hexagonal LaBr3(10-10) on rhombohedral NaInS2(10-14) by ML-r2SCAN+rVV10 with HSE06 band edges => valence band offset Ev(LaBr3) − Ev(NaInS2) -1.30 eV
Fm-3m Rb2Se(111) on R-3m GaGeTe(0001) by ML-r2SCAN+rVV10 with HSE06 band edges => valence band offset Ev(Rb2Se) − Ev(GaGeTe) 0.27 eV
orthorhombic Mg2SiO4(100) on monoclinic YNbO4(010) by ML-r2SCAN+rVV10 with HSE06 band edges => valence band offset Ev(Mg2SiO4) − Ev(YNbO4) 0.67 eV
wolframite-type InNbO4(110) on orthorhombic InOF(100) by ML-r2SCAN+rVV10 with HSE06 band edges => valence band offset Ev(InNbO4) − Ev(InOF) 0.18 eV
monoclinic AlWO4(20-1) on cubic GaP(111)B, fit 2 by ML-r2SCAN+rVV10 with HSE06 band edges => valence band offset Ev(AlWO4) − Ev(GaP) -1.52 eV
Cmcm CaSO4(001) on Fd-3m Si(110), fit 2 by ML-r2SCAN+rVV10 with HSE06 band edges => valence band offset Ev(CaSO4) − Ev(Si) -4.07 eV
cubic Ca3SnO(110) on bixbyite Dy2O3(110) by ML-r2SCAN+rVV10 with HSE06 band edges (remark: 4f levels left out) => valence band offset Ev(Ca3SnO) − Ev(Dy2O3) 4.87 eV
cubic Cs2TeCl6(111) on cubic Y2Ti2O7(110), fit 2 by ML-r2SCAN+rVV10 with HSE06 band edges => valence band offset Ev(Cs2TeCl6) − Ev(Y2Ti2O7) 0.10 eV
orthorhombic LaBO3(100) on orthorhombic FeP2(001) by ML-r2SCAN+rVV10 with HSE06 band edges => valence band offset Ev(LaBO3) − Ev(FeP2) -2.94 eV
tetragonal PrOI(001) on orthorhombic ZnAs(010) by ML-r2SCAN+rVV10 with HSE06 band edges (remark: 4f levels left out) => valence band offset Ev(PrOI) − Ev(ZnAs) -2.11 eV
cubic ZnSe(110) on orthorhombic GdScO3(001), fit 2 by ML-r2SCAN+rVV10 with HSE06 band edges (remark: 4f levels left out) => valence band offset Ev(ZnSe) − Ev(GdScO3) 1.46 eV
orthorhombic Tl2BeF4(001) on cubic LaP(100) by ML-r2SCAN+rVV10 with HSE06 band edges => valence band offset Ev(Tl2BeF4) − Ev(LaP) -3.48 eV